Formula	Symmetry	Functional	DOS effective mass m*_DOS (holes) [mₑ]
AuSiP	R3m	ML-r²SCAN	2.00